Crystal; Space group; Functional; Result
Sn2Bi2Te5(0001); P-3m1, No. 164; an ML model of the study of adsorption in HSE06+D4 (starting from r²SCAN+rVV10's structures); adsorption energy of CO by HSE06+D4 -0.13 eV
PbAg(110); P213, No. 198; an ML model of the study of adsorption in HSE06+D4 (starting from r²SCAN's structures); adsorption energy of H by HSE06+D4 0.25 eV
Cr2HoB6(001); Immm, No. 71; an ML model of the study of adsorption in HSE06+D4 (starting from r²SCAN's structures); adsorption energy of H by HSE06+D4 -1.23 eV
AuIr5Fe5AlMg2(010); Amm2, No. 38; an ML model of the study of adsorption in HSE06+D4 (starting from r²SCAN's structures); adsorption energy of H by HSE06+D4 -0.79 eV